# Surrogate-model predictions for materials that may not exist (not simulated directly)

We ran ML-r²SCAN on La$_{2}$Sc$_{6}$Be$_{4}$Zn$_{4}$Ni$_{3}$Ag$_{3}$ (I4/mmm) and found that its Pugh ratio (K/G) is 2.29. When Na$_{12}$Nb$_{3}$SbTe$_{2}$S$_{6}$O$_{8}$ (P-1) is calculated with ML-r²SCAN, the Pugh ratio (K/G) is 1.90. We ran ML-r²SCAN on Rb$_{3}$VO$_{2}$S$_{2}$ (P2$_{1}$/c) and found that its Pugh ratio (K/G) is 2.17. We ran ML-r²SCAN on Y21Al14In8Pt7 (C2/m) and found that its Pugh ratio (K/G) is 1.76. We ran ML-r²SCAN on TbAlO2S (P4mm) and found that its Pugh ratio (K/G) is 1.83. When Y$_{8}$Mn$_{12}$Al$_{3}$In$_{2}$Fe$_{5}$ (Pmm2) is calculated with ML-r²SCAN, the Pugh ratio (K/G) is 1.48. We ran ML-r²SCAN on Ba3Rh4Sn16 (I4/mmm) and found that its Pugh ratio (K/G) is 2.71. When La$_{2}$Mg$_{4}$CoRh (Amm2) is calculated with ML-r²SCAN, the Pugh ratio (K/G) is 2.25.